Rough figures, taken from calculations and perturbed at random

anatase TiO2, O-site Cl with an adjacent O vacancy in the +3 charge state; approximate r2SCAN (remark: The r2SCAN search in 96 sites also met a path whose top is at only about 1.5 eV); migration barrier (in all three dimensions) 2.13 eV